amorphous S0.41Ge0.31Al0.28 by ML-r²SCAN+rVV10 (remark: a learned potential made the glass) → volumetric mass density 3.3 g/cm³
VCu2RbSe2S2 (Ama2), silicon-for-copper substitution by ML-HSE (remark: further charges may be stable) → (+1/0) thermodynamic transition level above the valence band edge 0.8 eV
amorphous Ca0.51N0.49 (2.151 g/cm3) by ML-r²SCAN+rVV10 (remark: a learned potential made the glass) → Young's modulus 62 GPa
Cd3Cs2TeS3 (Pna2_1), nitrogen-for-sulfur substitution, in the growth environment that most promotes this defect by ML-r²SCAN+rVV10 with HSE06 band edges (remark: further charges may be stable) → energy of defect formation with the Fermi level at the gap centre 3.1 eV